ML estimates for known or invented materials (not first-principles results):

According to ML-r2SCAN meta-GGA, a single Cs ↔ Te site swap in Cs2N2Te in P4_122, no. 91 (charge: 0) has a formation energy of a close antisite pair of 3.1 eV.

According to ML-r2SCAN+U, a single Pb ↔ Sr site swap in SrPbZn2O2S2 in P3m1, no. 156 (charge: 0) has a formation energy of a close antisite pair of 0.3 eV.